Predictions of a model fitted to DFT for materials that may not exist (not simulated directly)

ML-DFT (r2SCAN) gives the (10$\bar{1}$0) Hf$_2$MnO surface [P6$_3$/mmc, No. 194] an adsorption energy E$_{ads}$ of F at the r2SCAN level of -2.75 eV.